Estimates from a network trained on simulations for materials that may not exist (not calculations).

In (I4/mmm), dilute Pd solute by ML-r2SCAN -> solution energy relative to the elemental solute -0.5 eV
bcc Ca, dilute V impurity by ML-r2SCAN -> solution energy relative to the elemental solute 1.2 eV